According to ML-r2SCAN+rVV10 shifted to the HSE06 gap, CuSe2S2O6F6 in P-1 has a birefringence at long wavelengths of 0.109.
According to ML-r2SCAN shifted to the HSE06 gap, ZnLa2TiO6 in R-3 has a birefringence at long wavelengths of 0.064.
At the ML-r2SCAN shifted to the HSE06 gap level, K2YF5 (potassium yttrium pentafluoride) in P4/mmm shows a birefringence at long wavelengths of 0.0095.
According to ML-r2SCAN shifted to the HSE06 gap, CoLa2O4 in Cmce has a birefringence at long wavelengths of 0.072.
According to ML-r2SCAN shifted to the HSE06 gap, Bi4Cd3Ba3O12 in P1 has a birefringence at long wavelengths of 0.058.
According to ML-r2SCAN+rVV10 shifted to the HSE06 gap, C13H9BrCr2O2 in P2_1 has a birefringence at long wavelengths of 0.106.
At the ML-r2SCAN+U shifted to the HSE06 gap level, MoCr2Ba3O9 in P6_3/mmc shows a birefringence at long wavelengths of 0.063.
According to ML-r2SCAN+rVV10 shifted to the HSE06 gap, SnSeS in P3m1 has a birefringence at long wavelengths of 0.147.
According to ML-r2SCAN+U shifted to the HSE06 gap, Al3VO6 in C2 has a birefringence at long wavelengths of 0.051.
According to ML-r2SCAN shifted to the HSE06 gap, Ta3TlO9 in Pnma has a birefringence at long wavelengths of 0.078.
According to ML-r2SCAN+U shifted to the HSE06 gap, SrMo2As3O12 in P-1 has a birefringence at long wavelengths of 0.143.
According to ML-r2SCAN+U+rVV10 shifted to the HSE06 gap, CoNa6Br6Cl2 in R-3m has a birefringence at long wavelengths of 0.0072.
At the ML-r2SCAN+rVV10 shifted to the HSE06 gap level, Eu2La3S5Br5 in P3c1 shows a birefringence at long wavelengths of 0.148.
At the ML-r2SCAN+U shifted to the HSE06 gap level, Mg3FeP2W2O14 in P-1 shows a birefringence at long wavelengths of 0.086.
At the ML-r2SCAN+rVV10 shifted to the HSE06 gap level, ordered SrSe0.25Te0.75 in C2/m shows a birefringence at long wavelengths of 0.0016.
At the ML-r2SCAN+rVV10 shifted to the HSE06 gap level, ABW-type AlRbSiO4 shows a birefringence at long wavelengths of 0.0041.
According to ML-r2SCAN+rVV10 shifted to the HSE06 gap, C12H10Cl3N2Sb in P-1 has a birefringence at long wavelengths of 0.43.
According to ML-r2SCAN shifted to the HSE06 gap, AcBi5Se9 in Cm has a birefringence at long wavelengths of 0.174.
According to ML-r2SCAN+rVV10 shifted to the HSE06 gap, KMnTlSiTe4 in P-1 has a birefringence at long wavelengths of 0.214.
At the ML-r2SCAN shifted to the HSE06 gap level, Y4Ge3S12 in R3c shows a birefringence at long wavelengths of 0.0105.
According to ML-r2SCAN+rVV10 shifted to the HSE06 gap, C18H14BrAg3O3 in P-1 has a birefringence at long wavelengths of 0.252.
According to ML-r2SCAN shifted to the HSE06 gap, K3SnHF8 in C2/c has a birefringence at long wavelengths of 0.0130.
At the ML-r2SCAN shifted to the HSE06 gap level, V2Rb3B3AsO12F3 in P1 shows a birefringence at long wavelengths of 0.082.
At the ML-r2SCAN shifted to the HSE06 gap level, SrBiO(AsO4) in P-1 shows a birefringence at long wavelengths of 0.064.